Compound, Functional, Remark, Result
amorphous Si54Al46 oxynitride with 36% N, ML-DFT-HSE06, a learned potential made the glass, estimated electronic band gap taking tail states into account 4.4 eV
amorphous Si45Ge11Se44, ML-DFT-HSE06, a learned potential made the glass, estimated gap without tail states 2.1 eV
amorphous Ga31As9Se60, ML-DFT-HSE06, a learned potential made the glass, estimated gap without tail states 2.4 eV
melt-quenched amorphous Si30.3La6.2O50.8N12.7, ML-DFT-r2SCAN, a learned potential made the glass, estimated electronic band gap taking tail states into account 3.5 eV
amorphous Se86Sc14 oxide, ML-DFT-HSE06, a learned potential made the glass, estimated electronic band gap taking tail states into account 4.4 eV
amorphous Al67Si29Ta4 oxide, ML-DFT-HSE06, a learned potential made the glass, estimated electronic band gap taking tail states into account 5.5 eV
"melt-quenched amorphous silicon-antimony-tellurium-sulfur (8 at.% Si, 10 at.% Sb, 75 at.% Te and 7 at.% S)", ML-DFT-HSE06, a learned potential made the glass, estimated gap without tail states 1.3 eV
melt-quenched amorphous Y21.1Si11.3Al5.3O62.3, ML-DFT-HSE06, a learned potential made the glass, estimated electronic band gap taking tail states into account 5.5 eV
melt-quenched amorphous Si19.5La8.7Al7.9O63.9, ML-DFT-r2SCAN, a learned potential made the glass, estimated electronic band gap taking tail states into account 4.4 eV
"melt-quenched amorphous gallium-germanium-selenium-sulfur (13 at.% Ga, 12 at.% Ge, 38 at.% Se and 37 at.% S)", ML-DFT-HSE06, a learned potential made the glass, estimated gap without tail states 2.2 eV
melt-quenched amorphous Si26.1La11.7O47.3N14.9, ML-DFT-HSE06, a learned potential made the glass, estimated electronic band gap taking tail states into account 4.5 eV
"melt-quenched amorphous germanium-antimony-sulfur (16 at.% Ge, 9 at.% Sb and 75 at.% S)", ML-DFT-HSE06, a learned potential made the glass, estimated gap without tail states 2.8 eV
melt-quenched amorphous Si16.4Sr16.4Al7.2O60, ML-DFT-HSE06, a learned potential made the glass, estimated electronic band gap taking tail states into account 5.3 eV
"melt-quenched amorphous aluminum-silicon-selenium (9 at.% Al, 14 at.% Si and 77 at.% Se)", ML-r2SCAN+D3, a learned potential made the glass, estimated gap without tail states 1.8 eV
melt-quenched amorphous Sr26.3Al15.2Si3.1O55.4, ML-DFT-r2SCAN, a learned potential made the glass, estimated electronic band gap taking tail states into account 3.6 eV
melt-quenched amorphous Ta17.6Ge12.8O69.6, ML-DFT-r2SCAN, a learned potential made the glass, estimated electronic band gap taking tail states into account 3.8 eV
"melt-quenched amorphous gallium-germanium-selenium (5 at.% Ga, 15 at.% Ge and 80 at.% Se)", ML-r2SCAN+D3, a learned potential made the glass, estimated gap without tail states 1.6 eV
amorphous Si81Ru19 oxide, ML-DFT-HSE06, a learned potential made the glass, estimated electronic band gap taking tail states into account 4.6 eV
melt-quenched amorphous Sr24Si17.4O58.7, ML-DFT-r2SCAN, a learned potential made the glass, estimated electronic band gap taking tail states into account 4.1 eV
"melt-quenched amorphous germanium-arsenic-sulfur (8 at.% Ge, 11 at.% As and 81 at.% S)", ML-DFT-HSE06, a learned potential made the glass, estimated gap without tail states 3.1 eV
melt-quenched amorphous Mg25.8Si10.1Al6Ti4.1O35N18.9, ML-DFT-r2SCAN, a learned potential made the glass, estimated electronic band gap taking tail states into account 2.6 eV
amorphous Ir63Ta37 oxide, ML-DFT-r2SCAN, a learned potential made the glass, estimated electronic band gap taking tail states into account 2.7 eV
amorphous Y39Si28Mn19La14 oxide, ML-DFT-HSE06, a learned potential made the glass, estimated electronic band gap taking tail states into account 4.5 eV
melt-quenched amorphous Al24.1Si11.5Ta1.5O62.9, ML-DFT-r2SCAN, a learned potential made the glass, estimated electronic band gap taking tail states into account 4.3 eV